Surrogate-model predictions for known or invented materials (not first-principles results)

## MoP4O12 (space group C2/c), P and Mo on each other's sites, charge: 0
ML-r²SCAN results
energy cost of swapping two nearby atoms: 2.68 eV

## BaLaThCu3Sb4 (space group R3m)
ML-HSE results
predicted band-gap energy: 0.21 eV

## Ru(0001) bonded to NaF(001) (rock salt structure)
ML-r2SCAN+rVV10 with HSE06 band edges results
electron Schottky barrier: 4.35 eV

## Ga(010) on Zr-ended SrZrO3(010) (orthorhombic perovskite structure)
ML-r2SCAN+rVV10 results
remark: this method failed a lab check
work of separation: 0.93 J/m²

## RhPd2Pt9 (space group P4/mmm), Pt and Rh on each other's sites, charge: 0
ML-r²SCAN results
energy cost of swapping two nearby atoms: -0.09 eV

## ZrSiTe/1L BiOBr contact
ML-r2SCAN+rVV10 with HSE06 band edges results
remark: this method failed a lab check
electron Schottky barrier: 0.04 eV

## VN contact to AlSb(110)
ML-r²SCAN results
interfacial energy: 0.59 J/m²

## HfGaAl (space group Cmmm), (021) surface
ML-r²SCAN results
surface energy: 1.61 J/m²

## B10Ca2Ru (space group No. 55)
ML-r²SCAN results
plasma frequency ωp: 1.67 eV

## HfIr3(100) on RbLuS2(10-14)
ML-r2SCAN+rVV10 results
remark: this method failed a lab check
work of separation: 1.81 J/m²

## CuKLiO4P (space group No. 145)
ML-r2SCAN+U and HSE06 results
total (electronic + ionic) dielectric constant: 7.3

## Rh(111)/1L PbI2 contact
ML-r2SCAN+rVV10 with HSE06 band edges results
remark: this method failed a lab check
electron Schottky barrier: 0.19 eV

## HfO2–ZrO2–La2O3 glass (68.1 mol% HfO2, 22 mol% ZrO2, 9.9 mol% La2O3)
ML-r2SCAN+rVV10 results
remark: a learned potential made the glass
energy of formation ΔEf: -3.75 eV per atom

## Os(0001) bonded to TiO2(101) (anatase structure)
ML-r2SCAN+rVV10 results
remark: this method failed a lab check
work of separation: 1.16 J/m²

## GeN4RuZn2 (space group No. 4), (10-2)-oriented surface
ML-r²SCAN results
surface energy: 1.45 J/m²

## CGa6V10 (space group No. 146)
ML-r²SCAN results
formation energy: -0.32 eV per atom

## RuAl(110) bonded to Ca-terminated CaSnO3(010) (orthorhombic perovskite structure)
ML-r2SCAN+rVV10 with HSE06 band edges results
electron Schottky barrier: 0.41 eV

## TaS2/1L GeS contact
ML-r2SCAN+rVV10 results
unrelaxed work of adhesion: 0.37 J/m²

## Se61Nb24S15 glass
ML-r2SCAN+rVV10 results
remark: a learned potential made the glass
energy of formation ΔEf: -0.58 eV per atom

## cubic titanium diphosphate (space group No. 205), neutral V_P, under phosphorus-rich conditions
ML-r²SCAN results
defect formation energy: 12.20 eV

## KFeCrS3 (space group P21/m), neutral S vacancy, S-rich
ML-r²SCAN results
defect formation energy: 2.94 eV

## amorphous ZrO2/Zr3Y interface, with 7 O/nm² at the interface
ML-r²SCAN results
remark: a learned potential made the glass; this method failed a lab check
metal gate effective work function: 3.51 eV

## FeNi4Pt4 (space group I4/mmm), neutral Fe vacancy, Fe-rich
ML-r²SCAN results
defect formation energy: 2.14 eV

## BaLaSr2 (space group No. 25)
ML-r²SCAN results
shear modulus: 7.4 GPa